Surrogate-model predictions for materials that may not exist (not calculations)

When the (112) facet of monoclinic potassium cobalt bismuth oxide (K2CoBi12O24) (Pc) is calculated with ML-r2SCAN meta-GGA, the ionization potential is 4.85 eV.
We ran ML-r2SCAN+rVV10 on the (001) facet of orthorhombic praseodymium thorium sulfide (Pr2ThS5) (Pnma) (remark: 4f levels left out) and found that its ionization potential is 6.21 eV.
We ran ML-r2SCAN+rVV10 on the (010) facet of monoclinic Cu3LuRb2S6Ti (Cm) and found that its ionization potential is 4.14 eV.
We ran ML-r2SCAN meta-GGA on the (021) facet of monoclinic potassium thorium fluoride (KThF5) (C2/c) and found that its ionization potential is 8.62 eV.
When the (100) facet of orthorhombic B3C3Li2Na (Pnma) is calculated with ML-r2SCAN meta-GGA, the ionization potential is 1.84 eV.
We ran ML-r2SCAN meta-GGA on the (001) facet of tetragonal B2CS (P-4m2) and found that its ionization potential is 5.29 eV.
When the (100) facet of monoclinic Br2Hg2O (P21/c) is calculated with ML-r2SCAN meta-GGA, the ionization potential is 6.73 eV.
We ran ML-r2SCAN meta-GGA on the (001) facet of tetragonal BeCdF4O4SZn (I-4m2) and found that its ionization potential is 8.49 eV.
We ran ML-r2SCAN+rVV10 on the (001) facet of orthorhombic cesium copper fluoride (CsCuF4) (Fmm2) and found that its ionization potential is 7.42 eV.
When the (10-12) facet of trigonal barium magnesium nitride (BaMg5N4) (P-3m1) is calculated with ML-r2SCAN+rVV10, the ionization potential is 2.64 eV.
When the (100) facet of orthorhombic strontium platinum oxide (Sr3Pt2O5) (Immm) is calculated with ML-r2SCAN meta-GGA, the ionization potential is 2.46 eV.
We ran ML-r2SCAN meta-GGA on the (210) facet of monoclinic tantalum iron ruthenium arsenide (Ta2FeRuAs2) (Pm) and found that its ionization potential is 4.22 eV.
When the (0001) facet of rhombohedral calcium lanthanum tantalum oxide (Ca2LaTaO6) (R-3) is calculated with ML-r2SCAN meta-GGA, the ionization potential is 4.12 eV.
When the (11-1) facet of monoclinic Mg2N2O8Pd2S3 (C2/c) is calculated with ML-r2SCAN+rVV10, the ionization potential is 5.98 eV.
We ran ML-r2SCAN meta-GGA on the (102) surface of GdMgAsO (P4/nmm) and found that its ionization potential is 3.92 eV.
When the (001) facet of orthorhombic rubidium silver telluride (RbAgTe) (Pmma) is calculated with ML-r2SCAN meta-GGA, the ionization potential is 3.56 eV.
When the (001) surface of Cs2LuYSi2S8 (P1) is calculated with ML-r2SCAN+rVV10, the ionization potential is 4.03 eV.
When the (112) facet of tetragonal Bi2ClO4Tm (P4/mmm) is calculated with ML-r2SCAN meta-GGA (remark: 4f levels left out), the ionization potential is 5.94 eV.
When the (-132) surface of MgSc2VO6 (P1) is calculated with ML-r2SCAN+U, the ionization potential is 4.93 eV.
We ran ML-r2SCAN meta-GGA on the (100) facet of orthorhombic NOSrY (Pbcm) and found that its ionization potential is 2.60 eV.
When the (310) facet of monoclinic mercury beryllium sulfide (HgBe2S3) (Cc) is calculated with ML-r2SCAN+rVV10, the ionization potential is 6.40 eV.
When the (110) facet of orthorhombic yttrium copper oxide (YCuO2) (Cmcm) is calculated with ML-r2SCAN+U+rVV10, the ionization potential is 4.37 eV.
When the (11-24) surface of KMgAs (P63/mmc) is calculated with ML-r2SCAN+rVV10, the ionization potential is 3.39 eV.
We ran ML-r2SCAN meta-GGA on the (211) facet of tetragonal CdGeSe4Zn (I-4) and found that its ionization potential is 5.85 eV.
We ran ML-r2SCAN+rVV10 on the (10-10) facet of hexagonal calcium selenide (CaSe) (P63/mmc) and found that its ionization potential is 5.14 eV.
We ran ML-r2SCAN+rVV10 on the (0001) facet of hexagonal yttrium indium telluride (YInTe2) (P63/mmc) and found that its ionization potential is 4.10 eV.
We ran ML-r2SCAN meta-GGA on the (010) surface of Ga5Sb3Te3 (Cc) and found that its ionization potential is 4.93 eV.
When the (01-12) facet of rhombohedral strontium scandium oxide (Sr3Sc4O9) (R-3) is calculated with ML-r2SCAN meta-GGA, the ionization potential is 4.59 eV.
We ran ML-r2SCAN+rVV10 on the (103) facet of triclinic C12H26S2 (P-1) and found that its ionization potential is 4.88 eV.
When the (010) surface of LaBiS3 (P21/c) is calculated with ML-r2SCAN+U, the ionization potential is 5.55 eV.
We ran ML-r2SCAN+rVV10 on the (211) facet of tetragonal rubidium sulfide (Rb2S) (I4/mcm) and found that its ionization potential is 2.67 eV.
When the (0001) facet of hexagonal magnesium selenide (MgSe) (P63/mmc) is calculated with ML-r2SCAN+rVV10, the ionization potential is 5.90 eV.